# Output of a DFT surrogate for materials that may not exist (not simulated directly)

ML-r²SCAN+rVV10 gives the KTePt6Se3F11(100) surface (space group No. 14) an IP of 5.71 eV.
ML-r²SCAN+rVV10 predicts that Cs4K2Ag3Bi3Cl18 (space group I-4) has a bulk modulus of 22.5 GPa.
an ML model of a dielectric-dependent hybrid + SOC predicts that the interface of Ba0.5Sr0.5TiO3 with SrSnO3 on a (001) KNb0.75Sb0.25O3 substrate (remark: this method failed a lab check) has an electron barrier from Ba0.5Sr0.5TiO3 into SrSnO3 of 0.25 eV.
ML-r²SCAN+rVV10 gives a-Hf18.7Nb12.5O68.8 (remark: a learned potential made the glass) a ΔEf of -3.36 eV/atom.
ML-HSE06 + SOC predicts that the interface of InP with AlSb on a (001) AlAs0.375Sb0.625 substrate (remark: this method failed a lab check) has a hole barrier from InP into AlSb of -0.72 eV.
ML-r²SCAN+rVV10 predicts that Ge2SO (space group I-4m2) (at 300 K) has a phonon thermal conductivity of the isotopically pure crystal of 5.9 W/m-K.
ML-DFT (r2SCAN) predicts that Cr2Rh3Ge (space group R-3m) has a formation energy of -0.27 eV/atom.
ML-DFT (r2SCAN) gives the C12H7CuN6O2(10-1) surface (space group No. 4) a γ_surf of 0.09 J/m².
ML-r²SCAN+rVV10 with HSE06 band edges predicts that an YSi(001)/MgAl2O4(110) Schottky contact (remark: this method failed a lab check) has a φBn of 2.52 eV.
ML-hybrid DFT (HSE06) predicts that La6Y9U5C20 (space group No. 65) has a predicted E_gap of 0.00 eV.
ML-DFT (r2SCAN) predicts that Cr2Pd6Pt (space group No. 12) has a plasma frequency of 2.97 eV.
ML-r²SCAN+rVV10 with HSE06 band edges predicts that a NbSb2(001)/TmOI(001) Schottky contact (remark: this method failed a lab check; 4f levels left out) has a φBn of 0.77 eV.
ML-hybrid DFT (HSE06) predicts that K2Pt3Te4 (space group No. 69) has a predicted E_gap of 1.13 eV.
ML-r²SCAN+rVV10 gives Na6PbBr8 (space group No. 225) a predicted E_gap of 4.03 eV.
ML-DFT (r2SCAN) gives AcTiAsO6 (space group No. 149) an average electron effective mass of 1.02 m_0.
ML-DFT (r2SCAN) predicts that Li4Be5Ag6Ge5Te20 (space group No. 15) has an εs of 12.0.